All results below come from a machine-learned surrogate that estimates what the named method would give; none is a calculation or measurement. Some random noise has been added.

Evaluating the pairing energy (energy released on pairing) for neutral defects for a C-for-O substitution paired with the C interstitial in hexagonal La2O3 with ML-estimated DFT-HSE06 gives 4.5 eV.
Next is the Zr-vacancy pair (Zr_Ga–V_Ga) in AsGa, where ML-estimated DFT-HSE06 puts the pairing energy for neutral pair from neutral constituents (positive if bound) at about 1.22 eV.
Note on an interstitial hydrogen atom adjacent to an interstitial cobalt atom (Hᵢ–Coᵢ) in CuAu-type In₀.₅Ga₀.₅As (an ordered alloy): Eb (neutral defects, positive means attraction) with ML-estimated DFT-HSE06 is 1.8 eV.
The complex binding energy for neutral defects (positive if bound) for a vacancy of O next to Ta on Si's site in Si2N2O (Cmc21), according to ML-estimated DFT-HSE06, is 0.89 eV.
Checked the ML-estimated DFT-HSE06 binding energy (positive if they attract) (between neutral defects) for the B_i–Li_Mg center in MgO and got 4.98 eV.
We report the ML-estimated DFT-HSE06 pair binding energy for neutral pair from neutral constituents (positive if bound) for Ti on Be's site next to interstitial Pt in wurtzite BeO (P63mc) as 2.6 eV.
The ML-estimated DFT-HSE06 result for the association energy for neutral pair from neutral constituents (isolated defects minus complex) of F on As's site next to La on Ga's site in zinc-blende GaAs (F-43m) is 2.19 eV.
What does ML-estimated DFT-HSE06 give for the association energy (energy released on pairing, with all species neutral) of a complex of one molybdenum atom adsorbed on the sheet and substitutional tin on the Mo site at nearest-neighbour separation in monolayer MoS2? 2.7 eV.
